* MgTa on amorphous HfO2 with 4.5 O/nm² between them: ML-DFT-r2SCAN (remark: a learned potential made the glass) work of separation W_sep without relaxation 3.08 J m-2
* amorphous Si55Y29Al16 oxynitride with 15% N: ML-DFT-r2SCAN (remark: a learned potential made the glass) energy of formation (E_form) -2.90 eV/atom
* Ni₂VO₃(TaO₄) in Cm, No. 8: ML-r²SCAN+U valence-band hole effective mass 4.3 m₀
* 90.7SiO₂-9.3Ta₂O₅ glass (mol%): ML-DFT-r2SCAN (remark: a learned potential made the glass) energy of formation (E_form) -2.93 eV/atom